At the ML-DFT-r2SCAN level, orthorhombic TlSn2Te3(123) surface (Immm, orthorhombic) shows a work function Φ of 4.52 eV.
According to ML-r2SCAN+rVV10 with HSE06 band edges, single-layer BiOCl/Cd(0001) (remark: this method failed a lab check) has a Schottky barrier Φn of -0.36 eV.